* amorphous Si51Ge49 oxide: ML-r2SCAN+rVV10 (remark: a learned potential made the glass) volumetric mass density 2.9 g/cm^3
* BeHgSe2 [P-4m2]: ML-r2SCAN+rVV10 effective mass of electrons 0.13 m_0
* UScBa2S6 [P2_1/c]: ML-r2SCAN+rVV10 hole mass 12 m_0
* glassy C36H24Si40 (2.085 g/cc): ML-r2SCAN meta-GGA (remark: a learned potential made the glass) static relative permittivity ε_r 8
* InB3AsP3 [Cm]: ML-r2SCAN meta-GGA shear modulus 97 GPa
* CdTlCs2OF5 [P6_3]: ML-r2SCAN+U formation energy from the elements -2.3 eV/atom
* Pd6Co5Tl4Zr5O30 [Amm2]: ML-r2SCAN+U Drude plasma frequency 1.1 eV
* NbN(100) [Fm-3m]/LaOS(110) [Cmce]: ML-r2SCAN+rVV10 (remark: this method failed a lab check) work of separation 1.1 J/m2
* Al4LiAsP2S9 [P1]: ML-r2SCAN meta-GGA r2SCAN-calculated ε_inf 5.1
* NdAg2Ge2 [Amm2], (102) surface: ML-r2SCAN meta-GGA WF 3.9 eV
* I-42d CuGaSe2(101) on F-43m ZnTe(111)B: ML-r2SCAN+rVV10 (remark: this method failed a lab check) work of separation 0.7 J/m2
* MgH6C21N8O20 [C2/c]: ML-HSE06 hybrid DFT estimated band-gap energy 2.6 eV
* Sc3CoC4/3C-SiC(110) stack: ML-r2SCAN with HSE06 band edges (remark: this method failed a lab check) electron Schottky barrier 0.5 eV
* Fe14VSi(011) surface [Pmmm]: ML-RPBE ΔE_CO* (RPBE) -1.6 eV
* Be4CdTe5 [I-4m2], cadmium-site vanadium: an ML model of the study of a defect (r2SCAN+rVV10, against HSE06's band edges) (remark: further charges may be stable) energy of formation of the defect with the Fermi energy at the gap centre, in the growth limit that favours it 1.0 eV
* glassy Si0.66Ca0.21Y0.13O1.19N0.36: ML-r2SCAN+rVV10 (remark: a learned potential made the glass) formation energy per atom (E_form) -2.7 eV/atom